Predictions of a model fitted to DFT for known or invented materials

## Al3Sb on amorphous HfO2
ML-DFT-r2SCAN results
remark: a learned potential made the glass
unrelaxed work of separation: 1.81 J/m^2

## Zn3Sb on amorphous Al2O3
ML-DFT-r2SCAN results
remark: a learned potential made the glass
unrelaxed work of separation: 0.72 J/m^2

## Be3Ir–amorphous silica interface
ML-DFT-r2SCAN results
remark: a learned potential made the glass
unrelaxed work of separation: 2.39 J/m^2

## OsPt–amorphous alumina interface
ML-DFT-r2SCAN results
remark: a learned potential made the glass
unrelaxed work of separation: 1.35 J/m^2

## crystalline AlMo–amorphous zirconia interface, interfacial oxygen 4.5 nm⁻²
ML-DFT-r2SCAN results
remark: a learned potential made the glass
unrelaxed work of separation: 3.09 J/m^2

## largely disordered Hf3Mo–amorphous hafnium oxide interface, interfacial oxygen 7 nm⁻²
ML-DFT-r2SCAN results
remark: a learned potential made the glass
unrelaxed work of separation: 3.31 J/m^2

## Mo3Sn on amorphous Al2O3
ML-DFT-r2SCAN results
remark: a learned potential made the glass
unrelaxed work of separation: 0.70 J/m^2

## largely disordered LaHf–amorphous hafnium oxide interface, interfacial oxygen 7 nm⁻²
ML-DFT-r2SCAN results
remark: a learned potential made the glass
unrelaxed work of separation: 3.40 J/m^2

## PdW–amorphous alumina interface
ML-DFT-r2SCAN results
remark: a learned potential made the glass
unrelaxed work of separation: 1.24 J/m^2

## largely disordered AgOs–amorphous hafnium oxide interface
ML-DFT-r2SCAN results
remark: a learned potential made the glass
unrelaxed work of separation: 1.05 J/m^2

## RhRu on amorphous HfO2
ML-DFT-r2SCAN results
remark: a learned potential made the glass
unrelaxed work of separation: 1.89 J/m^2

## Zr3Al on amorphous HfSiO4 with 4.5 O/nm² between them
ML-DFT-r2SCAN results
remark: a learned potential made the glass
unrelaxed work of separation: 2.28 J/m^2

## crystalline Rh3Ru–amorphous zirconia interface
ML-DFT-r2SCAN results
remark: a learned potential made the glass
unrelaxed work of separation: 1.48 J/m^2

## crystalline copper–amorphous zirconia interface
ML-DFT-r2SCAN results
remark: a learned potential made the glass
unrelaxed work of separation: 0.84 J/m^2

## Al3Rh on amorphous ZrO2
ML-DFT-r2SCAN results
remark: a learned potential made the glass
unrelaxed work of separation: 2.08 J/m^2

## crystalline AuIr–amorphous zirconia interface, interfacial oxygen 4.5 nm⁻²
ML-DFT-r2SCAN results
remark: a learned potential made the glass
unrelaxed work of separation: 2.14 J/m^2

## AlBa–amorphous alumina interface
ML-DFT-r2SCAN results
remark: a learned potential made the glass
unrelaxed work of separation: 1.74 J/m^2

## crystalline PdRu–amorphous hafnium silicate interface, interfacial oxygen 7 nm⁻²
ML-DFT-r2SCAN results
remark: a learned potential made the glass
unrelaxed work of separation: 1.03 J/m^2

## crystalline ZnWN2–amorphous alumina interface
ML-DFT-r2SCAN results
remark: a learned potential made the glass
unrelaxed work of separation: 1.65 J/m^2

## crystalline SbVN2 on amorphous Al2O3 with 4.5 O/nm² between them
ML-DFT-r2SCAN results
remark: a learned potential made the glass
unrelaxed work of separation: 2.68 J/m^2

## Re3Ta on amorphous ZrO2 with 2 O/nm² between them
ML-DFT-r2SCAN results
remark: a learned potential made the glass
unrelaxed work of separation: 3.41 J/m^2

## Al3Pb–amorphous silica interface
ML-DFT-r2SCAN results
remark: a learned potential made the glass
unrelaxed work of separation: 0.28 J/m^2

## Zr3Si–amorphous alumina interface
ML-DFT-r2SCAN results
remark: a learned potential made the glass
unrelaxed work of separation: 2.83 J/m^2

## Zn3Ta on amorphous SiO2
ML-DFT-r2SCAN results
remark: a learned potential made the glass
unrelaxed work of separation: 0.28 J/m^2